# A fitted model's guesses (not simulated directly)

When HfY3Rb3S8 (R-3m) is calculated with ML-r²SCAN+rVV10, the me*[001] is 1.1 m₀.
When SrSbAs (P4/mmm) is calculated with ML-r²SCAN+D4, the density is 5.5 g cm⁻³.
When Os2SrBa3O9 (P-3m1) is calculated with ML-r2SCAN meta-GGA, the effective hole mass along the crystallographic c axis is 7 m₀.
We ran ML-r2SCAN meta-GGA on SnGe3O6 (Imma) and found that its ΘD is 360 K.